Machine-learning estimates, not calculations

Ti5Se4 (110)/fcc Co (100) junction
functional: estimated r2SCAN+rVV10
work of separation: 2 J/m²

Co2MnSi (110)/Pt2Si (112) junction
functional: estimated r2SCAN+rVV10
work of separation: 3.96 J/m²

TiRe (110)/Th2N2Te (103) junction
functional: estimated r2SCAN+rVV10
remark: this method failed a lab check: work of separation
work of separation: 2.58 J/m²

P-3m1 Co2AlSi2(01-11) on Fm-3m CeO2(111)
functional: estimated r2SCAN+rVV10
remark: this method failed a lab check: work of separation
work of separation: 1.63 J/m²

YSb (100)/VB2 (10-12) junction
functional: estimated r2SCAN+rVV10
work of separation: 2.53 J/m²

SrNb4O6 (001)/Mo2N (100) junction
functional: estimated r2SCAN+rVV10
work of separation: 2.43 J/m²

HfB2 (0001)/Pt3Ge (101) junction
functional: estimated r2SCAN+rVV10
work of separation: 5.47 J/m²

VSi-terminated V3Si (001) (A15 type) covered by Mg (0001)
functional: estimated r2SCAN+rVV10
remark: this method has passed no lab check, and failed one on pairs that react
work of separation: 2.2 J/m²

In2O3 (110) (bixbyite structure) covered by Al (111)
functional: estimated r2SCAN+rVV10
remark: this method failed a lab check: a work of adhesion's change between two substrates
work of separation: 1.97 J/m²

RbBr (100)/SrMoO4 (101) junction
functional: estimated r2SCAN+rVV10
work of separation: 0.44 J/m²

Os(0001) on HfO2(001) (tetragonal zirconia structure)
functional: estimated r2SCAN+rVV10
remark: this method failed a lab check: a work of adhesion's change between two substrates
work of separation: 1.57 J/m²

I4mm BaSrTi2O6(110) [perovskite (100)] on P-42m AgIn5Se8(001)
functional: estimated r2SCAN+rVV10
work of separation: 0.63 J/m²

BiGaO3 (100)/AlTaO4 (010) junction
functional: estimated r2SCAN+rVV10
work of separation: 1.43 J/m²

P63/mmc PtSn(10-10) on P4/nmm SnO(001)
functional: estimated r2SCAN+rVV10
remark: this method failed a lab check: work of separation
work of separation: 0.44 J/m²

CuS2 (100)/InP (110) junction
functional: estimated r2SCAN+rVV10
remark: this method failed a lab check: work of separation
work of separation: 0.6 J/m²

P63/mmc Re(10-10) on Pm-3m CoGa(110)
functional: estimated r2SCAN+rVV10
work of separation: 4.08 J/m²